Machine-learning estimates, not calculations

* monoclinic HfO2, P_Hf-F_i pair: surrogate HSE06 (remark: shallow levels aren't counted) ε(+2/+1) above the valence band maximum 0.29 eV
* 3C-SiC [F-43m], complex of substitutional Be on the Si site and Zn substituting for C at nearest-neighbour separation: ML-estimated HSE06 (remark: shallow levels aren't counted) thermodynamic -1/-2 level above the valence band 1.82 eV
* rock-salt MgO, interstitial Na next to interstitial Ni: surrogate HSE06 (remark: shallow levels aren't counted) location of ε(+2/+1) above the valence band edge 3.64 eV
* β-Ga2O3, nearest-neighbor pair of a Mo atom occupying a Ga site and a Cl atom occupying an O site: surrogate HSE06 (remark: shallow levels aren't counted) energy of the +2/+1 transition above the valence band top 2.57 eV
* quartz-type GeO2, complex of a Ga_Ge substitution and a Na_i interstitial: ML-predicted HSE06 binding energy, neutral complex from neutral partners 5.11 eV
* zircon-type ZrSiO4 [I41/amd], interstitial vanadium diffusion, q = +2: estimated HSE migration barrier 0.88 eV
* SiO2, interstitial Ba atom in charge state +2, α-quartz: ML-predicted r2SCAN migration barrier 0.46 eV
* silicon, Pd in place of one Si atom next to Te replacing a Si atom: ML-HSE06 stabilization energy of the pair in Pd_Si(0) + Te_Si(+1) → Pd_Si–Te_Si(+1) 1.34 eV